{"formula": "monoclinic ordered Cs₀.₅Rb₁.₅MgSn", "sg": "Pm", "xc": "ML-r2SCAN shifted to the HSE06 gap", "ideal solar conversion efficiency of a 0.5 micron thick PV cell without phonon-assisted absorption [%]": 10.7}